Formula & Space group & Case & Functional & Remark & Result \\
\hline
Ba3 Ca3 Eu2 Ge4 O12 & P2_12_12_1 & - & ML-r²SCAN shifted to the HSE06 gap & - & onset of direct absorption at 10 per μm 2.6 eV \\
As2 Fe1 Ti2 & P4/mbm & - & ML-r2SCAN meta-GGA & - & least unscreened plasma energy over polarisations 2.1 eV \\
NASICON-type RbHf2(PO4)3 & - & - & ML-r2SCAN meta-GGA & - & vibrational free energy (298 K) 58 meV/atom \\
Mg1 Te2 Zn1 & Cm & H at an interstitial site (H_i), at the chemical potential limit most favorable to the defect & ML-r²SCAN+rVV10 with HSE06 band edges & further charges may be stable & formation energy with Fermi level at valence band top (charge +1) 0.9 eV \\
Cu3 Ga4 Ir1 La1 Mg1 & P1 & - & ML-r2SCAN meta-GGA & - & least unscreened plasma energy over polarisations 3.2 eV \\
As1 Ba1 F1 & Cmcm & - & ML-r²SCAN+rVV10 & - & daylight through a 10 nm film 86 % \\
Ca3At4I2 & P-62m & - & ML-r²SCAN+rVV10 & - & distance to the next conduction band 0.1 eV \\
Ba1 C1 F1 O3 Rb1 & P-6m2 & - & ML-r²SCAN+U & - & density 4.1 g/cm³ \\
Ir6 O36 Re1 Sc17 & P1 & - & ML-r2SCAN meta-GGA & - & isochoric specific heat at 298 K 0.42 J/(g K) \\
a-Ta0.52Mg0.39B0.09O1.82 & - & - & ML-r²SCAN+rVV10 & a learned potential made the glass & mean coordination of the cations 5.3 \\
Fe17 Zn2 & R-3m & - & ML-r2SCAN meta-GGA & - & sunlight absorbed by an opaque piece 37 % \\
thorium digermanide & Cmmm & - & ML-r2SCAN meta-GGA & - & permittivity at 633 nm (ε2) 20 \\
Ni2 O6 Sn1 Zr1 & R3 & - & ML-r²SCAN+U shifted to the HSE06 gap & - & refractive index at 589 nm (along c) 2.1 \\
Co1 La2 Pt2 & P4/mbm & - & ML-r2SCAN meta-GGA & - & interband ε2 (1 eV) 35 \\
Na3 Se6 V2 Y1 & C2/m & - & ML-r2SCAN meta-GGA & - & distance to the next conduction band of its spin 0.5 eV \\
Au1 Cu1 Ni1 Sc1 & I-4m2 & - & ML-r2SCAN meta-GGA & - & sunlight absorbed by an opaque piece 44 % \\